ML-r²SCAN predicts that H₁₄C₁₃Br₄N₆F₆ (R3c) has a r2SCAN electronic dielectric constant of 2.56. ML-r²SCAN gives Zn3AlAs3 (R3) a r2SCAN electronic dielectric constant of 13.4. ML-r²SCAN gives CdIn₁₂As₂Te₁₃ (Cm) a r2SCAN electronic dielectric constant of 9.2. ML-HSE predicts that rhodium monosilicide (P2₁3) has an electronic dielectric constant of 19.0. ML-HSE gives Pb₂Ga₄SiO₁₀ (Fdd2) an electronic dielectric constant of 3.44. ML-r²SCAN gives MgCd₂Se₂S (R3m) a r2SCAN electronic dielectric constant of 5.32. ML-r²SCAN gives Mo₂WO₉ (P4̄n2) an electronic dielectric constant of 4.90. ML-HSE gives ErSCl (Pmmn) an electronic dielectric constant of 4.03. ML-HSE predicts that SrCo3(P2O7)2 (P21/c) has an electronic dielectric constant of 2.90. ML-r2SCANh predicts that Ag₂ZnSiS₄ (Pmn2₁) has an electronic dielectric constant of 5.41. ML-HSE predicts that YLuO₃ (P222₁) has an electronic dielectric constant of 3.70. ML-r²SCAN predicts that SrAl₂GeO₆ (C2/m) has an electronic dielectric constant of 2.97.